These calculated values have been blurred a little, so none is exact

approximate HSE06 run on cubic yttrium oxide, Al on the Y site adjacent to F on the O site (AlY–FO) finished: trap level Et − Ev (+2/+1) = 0.97 eV
approximate HSE06 run on tetragonal strontium titanate, vacant Sr site adjacent to an interstitial H atom (Va_Sr–H_i) (remark: sensitive to the host's soft mode; the perfect host can distort, which the reference lacks) finished: binding energy Eb (positive = bound) for Va_Sr (q = -2) + H_i (q = +1) → (Va_Sr-H_i) (q = -1) = 0.8 eV